LaY8MnNi9Bi8 [Pmmm] was studied in ML-HSE06, where its estimated band gap equals 0.00 eV.
Within an ML model of a learned potential, As5Ge24S52Te19 glass is found to have a density of 3.31 g/cm³.
Within ML-r²SCAN+rVV10, dilute-limit Hf incorporation in C [R-3m] is found to have a heat of solution from its element of 4.71 eV.
Within ML-r2SCAN, Zr6Pd2Zn [I4/mmm] is found to have an estimated band gap of 0.00 eV.
Within ML-HSE06 + spin-orbit coupling, the interface of In0.625Ga0.375As0.8125P0.1875 with GaAs grown on GaAs(001) (remark: this method failed a lab check) is found to have a hole barrier from the first layer into the second of 0.14 eV.
Within ML-r2SCAN, the TiRhPdIn(110) surface [F-43m] is found to have a surface energy of 1.42 J/m2.
Within ML-r2SCAN, CsAlSi3O8 [P-1] is found to have a mean electron effective mass of 0.48 m_e.
a TbAs(100) [Fm-3m]/CaPdF6(01-12) [R-3] Schottky contact was studied in ML-r²SCAN+rVV10 with HSE06 band edges (remark: this method failed a lab check; 4f levels left out), where its electron barrier equals 0.78 eV.
Within ML-r²SCAN+rVV10 with HSE06 band edges, monolayer h-BN on TaC(100) (remark: this method failed a lab check) is found to have an electron barrier of 2.00 eV.
Within ML-HSE06, Lu20Sc3GeS16 [I4/m] is found to have an estimated band gap of 0.00 eV.
C9H9BrO3 [P21] was studied in ML-r²SCAN+rVV10, where its formation energy equals -0.26 eV/atom.
monolayer α-In2Se3 (octahedral In down) on Ti(11-20) was studied in ML-r²SCAN+rVV10 with HSE06 band edges (remark: this method failed a lab check), where its electron barrier equals 0.04 eV.
Within ML-r2SCAN, amorphous Si80Ta17Sr3 oxide (remark: a learned potential made the glass) is found to have a formation energy of -2.94 eV/atom.
Within ML-r²SCAN+rVV10 with HSE06 band edges, an Ag(111) [Fm-3m]/Mg3Sb2(0001) [P-3m1] Schottky contact (remark: this method failed a lab check) is found to have an electron barrier of 0.14 eV.
Within ML-r²SCAN+rVV10 with HSE06 band edges, the ML GeSe/Cr(110) interface (remark: this method failed a lab check) is found to have an electron barrier of 1.04 eV.
Within ML-r²SCAN+D4, BeAlBO4 [P4_2/m] is found to have a shear modulus of 117 GPa.
Within ML-r²SCAN+rVV10, a Ta(110) coating on KCl(110) (remark: this method failed a lab check) is found to have a work of separation of 0.55 J/m².
Within ML-HSE06, Sr2Mg3CoCl12 [P-1] is found to have an estimated band gap of 4.44 eV.
the Zr3InC2 MAX phase(0001) surface was studied in ML-r2SCAN, where its surface energy equals 1.75 J/m2.
Hf2Pt5Si3 [Cmc2_1] was studied in ML-r2SCAN, where its phonon-limited resistivity at 300 K equals 97 μΩ cm.
Within an ML model of the study of adsorption in HSE06 (starting from r²SCAN's structures), the Li2Fe3NbO8(10-10) surface [P6_3mc] is found to have an adsorption energy of N by HSE06 of 2.38 eV.
Within ML-r²SCAN+rVV10, bilayer HfCl (remark: this method failed a lab check) is found to have a work of separation of 0.283 J/m².
Within ML-r²SCAN+rVV10, the Ca4Ir9B2(0001) surface [P-3m1] is found to have a surface energy of 1.88 J/m2.
PtCsO2 [R-3m] (at 300 K) was studied in ML-r²SCAN+U, where its isotopically pure lattice thermal conductivity equals 4.5 W/(m K).
Within ML-r2SCAN, crystalline V3Pd on amorphous Al2O3 (remark: a learned potential made the glass; this method failed a lab check) is found to have an effective work function of 4.09 eV.
Within ML-r2SCAN, crystalline ReTa on amorphous ZrO2 with 7 O/nm² between them (remark: a learned potential made the glass; this method failed a lab check) is found to have an effective work function of 4.10 eV.
Within ML-r²SCAN with HSE06 band edges, a v_Tl center in TlCuHgGeS4 [I-4] (remark: further charges may be stable) is found to have a transition level above valence band (0/-1) of 0.02 eV.
the a-SiO2/a-HfO2 interface with Y–Rb oxide interlayer (cation ratio 75:25) was studied in ML-r2SCAN (remark: a learned potential made the glass; this method failed a lab check; the HfO2 is largely crystalline), where its threshold shift equals -0.868 V.
Within ML-r2SCAN, Ta5Mn15Si4B8W8 [P2/m] (remark: without LO-TO splitting) is found to have a highest zone-center phonon frequency of 653 cm-1.
Within ML-r²SCANh, MgAl4P4Se [P2/c] (remark: without LO-TO splitting) is found to have a highest zone-center phonon frequency of 482 cm-1.
Within an ML model of a learned potential, amorphous As62Ga7Si7Te24 is found to have a density of 4.81 g/cm³.
Ba3AlWN5 [C2/c] was studied in ML-r2SCAN, where its estimated band gap equals 2.42 eV.